formula; symmetry; system; theory; result
rhombohedral AlSiTe; R-3m; silicon hopping between interstitial positions, ion charge: 2, path: the easiest; ML-HSE06 on a learned potential's paths; diffusion barrier 0.7 eV
monoclinic C12H8Ag2As8O6; C2/c; -; ML-r²SCAN+rVV10; effective mass of holes 2.2 mₑ